Machine-learning estimates, not calculations

{"compound": "beta-SiC", "system": "O_C-Cu_i pair", "method": "estimated HSE", "binding energy of the complex (O_C (q = 0) + Cu_i (q = +1) → (O_C-Cu_i) (q = +1), > 0 is attractive) [eV]": 1.92}
{"compound": "bixbyite In2O3", "space_group": "Ia-3, cubic", "system": "Be_In-Ge_In pair", "method": "ML-HSE", "binding energy of the complex (Fermi level at the host's own trapped hole's level, > 0 is attractive) [eV]": -0.49}
{"compound": "ZnTe", "system": "Lu_Zn-P_Te pair", "method": "ML-estimated HSE", "binding energy of the complex (Fermi level at the conduction band minimum, > 0 is attractive) [eV]": 0.47}
{"compound": "argutite (GeO2)", "system": "v_O-Be_i pair", "method": "ML-HSE", "binding energy of the complex (v_O (q = 0) + Be_i (q = +2) → (v_O-Be_i) (q = +2), > 0 is attractive) [eV]": 1.06}
{"compound": "ZrSiO4", "space_group": "I4_1/amd, tetragonal", "system": "C_Zr-La_Zr pair", "method": "surrogate HSE", "binding energy of the complex (C_Zr (q = +2) + La_Zr (q = 0) → (C_Zr-La_Zr) (q = +2), > 0 is attractive) [eV]": 1.26}
{"compound": "α-quartz SiO2", "space_group": "P3221", "system": "Ba on Si's site next to interstitial H", "method": "ML-predicted HSE", "binding energy of the complex (Ba_Si (q = -2) + H_i (q = -1) → (Ba_Si-H_i) (q = -3), > 0 is attractive) [eV]": -0.89}
{"compound": "AlN", "system": "As_N-Te_N pair", "method": "surrogate HSE", "binding energy of the complex (As_N (q = +2) + Te_N (q = +1) → (As_N-Te_N) (q = +3), > 0 is attractive) [eV]": 0.15}
{"compound": "monoclinic HfO2", "space_group": "P2_1/c, monoclinic", "system": "Se_O-O_i pair", "method": "ML-predicted HSE", "binding energy of the complex (Se_O (q = 0) + O_i (q = 0) → (Se_O-O_i) (q = 0), > 0 is attractive) [eV]": 1.67}
{"compound": "MgO", "space_group": "Fm-3m", "system": "interstitial H next to interstitial H", "method": "ML-estimated HSE", "binding energy of the complex (Fermi level at the valence band maximum, > 0 is attractive) [eV]": -0.08}
{"compound": "alpha-Al2O3", "space_group": "R-3c, rhombohedral", "system": "Ge_Al-Cu_i pair", "method": "ML-estimated HSE", "binding energy of the complex (Ge_Al (q = +1) + Cu_i (q = +2) → (Ge_Al-Cu_i) (q = +3), > 0 is attractive) [eV]": -0.88}
{"compound": "ordered Hf0.5Zr0.5O2", "space_group": "Pc, monoclinic", "system": "Ta_Zr-W_Hf pair, modeled as an ordered alloy", "method": "ML-predicted HSE", "binding energy of the complex (Ta_Zr (q = -1) + W_Hf (q = -3) → (Ta_Zr-W_Hf) (q = -4), > 0 is attractive) [eV]": 0.3}
{"compound": "m-ZrO2", "system": "v_O-v_Zr pair", "method": "ML-estimated HSE", "binding energy of the complex (neutral pair from neutral constituents, > 0 is attractive) [eV]": 5.96}
{"compound": "Si", "system": "Bi_Si-Li_i pair", "method": "estimated HSE", "binding energy of the complex (Bi_Si (q = 0) + Li_i (q = +1) → (Bi_Si-Li_i) (q = +1), > 0 is attractive) [eV]": -0.03}
{"compound": "c-BN", "system": "Be_B-Sc_B pair", "method": "ML-predicted HSE", "binding energy of the complex (Fermi level in the middle of the gap, > 0 is attractive) [eV]": -0.11}
{"compound": "rutile SnO2", "system": "In_Sn-Mn_i pair", "method": "estimated HSE", "binding energy of the complex (In_Sn (q = -1) + Mn_i (q = +3) → (In_Sn-Mn_i) (q = +2), > 0 is attractive) [eV]": 1.75}
{"compound": "wurtzite GaN", "space_group": "P63mc", "system": "C on N's site next to I on N's site", "method": "surrogate HSE", "binding energy of the complex (C_N (q = -1) + I_N (q = +2) → (C_N-I_N) (q = +1), > 0 is attractive) [eV]": 1.06}
{"compound": "zinc-blende CdTe", "space_group": "F-43m", "system": "Mg on Cd's site next to Re on Cd's site", "method": "estimated HSE", "binding energy of the complex (Mg_Cd (q = 0) + Re_Cd (q = +1) → (Mg_Cd-Re_Cd) (q = +1), > 0 is attractive) [eV]": 0.09}
{"compound": "anatase TiO2", "space_group": "I4_1/amd, tetragonal", "system": "Ga_Ti-Co_i pair", "method": "ML-estimated HSE", "binding energy of the complex (neutral pair from neutral constituents, > 0 is attractive) [eV]": 3.19}
{"compound": "β-Ga2O3", "space_group": "C2/m", "system": "C on O's site next to Y on Ga's site", "method": "ML-HSE", "binding energy of the complex (neutral pair from neutral constituents, > 0 is attractive) [eV]": -0.67}
{"compound": "InGaZnO4", "space_group": "P2/m, monoclinic", "system": "Ta_Ga-Be_i pair, modeled as an ordered alloy", "method": "ML-estimated HSE", "binding energy of the complex (Ta_Ga (q = +2) + Be_i (q = +2) → (Ta_Ga-Be_i) (q = +4), > 0 is attractive) [eV]": -1.22}
{"compound": "2H-WSe2", "space_group": "P63/mmc", "system": "Ca on W's site next to interstitial N", "method": "ML-HSE", "binding energy of the complex (Fermi level in the middle of the gap, > 0 is attractive) [eV]": 1.91}
{"compound": "zinc-blende Si0.5Ge0.5", "space_group": "F-43m, cubic", "system": "Pd_Si-v_Si pair, modeled as an ordered alloy", "method": "ML-estimated HSE", "binding energy of the complex (Pd_Si (q = -1) + v_Si (q = -1) → (Pd_Si-v_Si) (q = -2), > 0 is attractive) [eV]": 0.43}
{"compound": "Ge", "system": "Sb_Ge-Cl_i pair", "method": "ML-HSE", "binding energy of the complex (neutral pair from neutral constituents, > 0 is attractive) [eV]": 0.34}
{"compound": "GaAs", "system": "Re_Ga-Li_i pair", "method": "surrogate HSE", "binding energy of the complex (Re_Ga (q = 0) + Li_i (q = +1) → (Re_Ga-Li_i) (q = +1), > 0 is attractive) [eV]": 0.17}